At the ML-PBEsol+U level, triclinic Cd1 O13 Ru3 Se1 Zn3 (P$\bar{1}$) shows a static dielectric constant of 21. According to ML-r2SCAN, cubic Ba1 O6 Sr1 W1 Zn1 (F$\bar{4}$3m) has a static dielectric constant of 35. According to ML-r2SCAN, orthorhombic Ca1 La4 O15 Ti4 (Ibca) has a static dielectric constant of 82. At the ML-r²SCAN and r²SCAN+rVV10 level, MgBe3Se4 (P-43m) shows a static dielectric constant of 8. At the ML-r²SCAN and r²SCAN+rVV10 level, monoclinic Be1 Hg1 Te6 Zn4 (Cm) shows a static dielectric constant of 11. At the ML-r2SCAN level, orthorhombic Ga1 Mg1 O4 Sc1 (Imma) shows a static dielectric constant of 12. At the ML-r²SCAN+U and HSE06 level, Ba3FeSbO7 (I4mm) shows a static dielectric constant of 18. At the ML-r2SCAN level, Ni2ScSbO6 (R3c) shows a static dielectric constant of 12.